compound & space group & case & functional & remark & result \\
\hline
GeC & P3m1 & C vacancy, in the growth that favours it most & ML-r2SCAN with HSE06 band edges & further charges may be stable & formation energy with Fermi level in mid gap 3.06 eV \\
cadmium pyrovanadate (Cd$_2$V$_2$O$_7$) & P$\bar{1}$, no. 2 & molybdenum substitutional on vanadium (Mo$_{\mathrm{V}}$) & an ML model of the study of a defect (r2SCAN, against HSE06's band edges) & further charges may be stable & defect's formation energy in mid-gap, under the growth that favours it -0.84 eV \\
K$_2$CaS$_2$O$_8$ & R$\bar{3}$m, no. 166 & potassium-on-sulfur antisite (K$_{\mathrm{S}}$), in the growth that favours it most & ML-r2SCAN with HSE06 band edges & further charges may be stable & formation energy with Fermi level in mid gap 3.63 eV \\
Cr$_2$InCuO$_8$ & C2/c, no. 15 & oxygen self-interstitial (O$_{\mathrm{i}}$), in the growth that favours it most & ML-r2SCAN with HSE06 band edges & further charges may be stable & formation energy with Fermi level in mid gap 2.16 eV \\
Sn$_4$BaO$_9$ & P321, no. 150 & barium self-interstitial (Ba$_{\mathrm{i}}$), in the growth that favours it most & ML-r2SCAN with HSE06 band edges & further charges may be stable & formation energy with Fermi level in mid gap 0.05 eV \\
BaSn(PO4)2 & C2/m & C on O's site, in the growth that favours it most & ML-r2SCAN with HSE06 band edges & further charges may be stable & formation energy with Fermi level in mid gap 4.73 eV \\
Ba2TiS4 & P21/m & F on S's site, in the growth that favours it most & ML-r2SCAN+rVV10 with HSE06 band edges & further charges may be stable & formation energy with Fermi level in mid gap 0.88 eV \\
Cd$_2$HgS$_3$ & Imm2, no. 44 & sulfur self-interstitial (S$_{\mathrm{i}}$), in the growth that favours it most & ML-r2SCAN with HSE06 band edges & further charges may be stable & formation energy with Fermi level in mid gap 1.41 eV \\
AlInO$_3$ & P6$_3$/mmc, no. 194 & tin substitutional on indium (Sn$_{\mathrm{In}}$) & an ML model of the study of a defect (r2SCAN, against HSE06's band edges) & further charges may be stable & defect's formation energy in mid-gap, under the growth that favours it -0.83 eV \\
SnLa$_3$O$_6$ & R$\bar{3}$, no. 148 & selenium interstitial (Se$_{\mathrm{i}}$) & an ML model of the study of a defect (r2SCAN, against HSE06's band edges) & further charges may be stable & defect's formation energy in mid-gap, under the growth that favours it 1.97 eV \\
YZnPO & R-3m & Zr on Y's site, in the growth that favours it most & ML-r2SCAN with HSE06 band edges & further charges may be stable & formation energy with Fermi level in mid gap 0.93 eV \\